{"compound": "Cu₃MgFe₈O₁₆", "space_group": "P4̄m2, #115", "system": "at 300 K", "method": "ML-r2SCAN+U", "monoisotopic lattice thermal conductivity [W/(m·K)]": 10.1}
{"compound": "Na2Zn(CO3)2", "space_group": "R-3", "system": "at 300 K", "method": "ML-r2SCAN", "monoisotopic lattice thermal conductivity [W/(m·K)]": 2.40}